Estimated by a model fitted to DFT

tungsten (110) deposited on barium tungstate (101) (scheelite structure) | ML-estimated r2SCAN+rVV10 (remark: this method failed a lab check: a work of adhesion's change between two substrates) | ideal work of separation (W_sep) 0.63 J/m²
Pnnm NiSb2(010) on F-43m GaSb(110) | ML-estimated r2SCAN+rVV10 (remark: this method failed a lab check: work of separation) | separation work 0.76 J/m²
potassium (110) deposited on molybdenum disilicide (101) (molybdenum disilicide structure) | ML-estimated r2SCAN+rVV10 (remark: this method has passed no lab check, and failed one on pairs that react) | ideal work of separation (W_sep) 1.19 J/m²
tetragonal zirconia (101) deposited on argon (100) | ML-estimated r2SCAN+rVV10 | separation work 0.17 J/m²
Ba3SnO (111) deposited on zinc selenide (111)B | ML-estimated r2SCAN+rVV10 (remark: this method failed a lab check: work of separation) | separation work 1.76 J/m²
nickel germanide (001) deposited on PdCoO2 (01-15) | ML-estimated r2SCAN+rVV10 | separation work 2.85 J/m²
nickel arsenide (10-10) deposited on Bi12GeO20 (110) | ML-estimated r2SCAN+rVV10 (remark: this method failed a lab check: work of separation) | separation work 0.62 J/m²
barium magnesium niobate (0001) deposited on Al5C3N (0001) | ML-estimated r2SCAN+rVV10 | separation work 1.21 J/m²
ThRh3 (111) deposited on Pd2Ge (11-21) | ML-estimated r2SCAN+rVV10 | separation work 3.39 J/m²
zinc thioaluminate (110) deposited on thallium hexachloroplatinate (110) | ML-estimated r2SCAN+rVV10 | separation work 0.32 J/m²
P21/c MoO2(010) on R-3c Ti2O3(01-12) | ML-estimated r2SCAN+rVV10 | separation work 1.85 J/m²
C2/c LaNbO4(110) on P43212 ZnP2(001) | ML-estimated r2SCAN+rVV10 | separation work 0.69 J/m²
Pm-3m RuAl(100) on P63/mmc Pt2B(10-10) | ML-estimated r2SCAN+rVV10 | separation work 4.96 J/m²
tungsten mononitride (10-12) deposited on magnesium aluminate (100) | ML-estimated r2SCAN+rVV10 (remark: this method failed a lab check: work of separation) | separation work 2.62 J/m²
VFeSb (100) deposited on sodium chloride (100) | ML-estimated r2SCAN+rVV10 | separation work 0.66 J/m²
BaNb4O6 (001) deposited on lithium peroxide (10-10) | ML-estimated r2SCAN+rVV10 (remark: this method failed a lab check: work of separation) | separation work 0.97 J/m²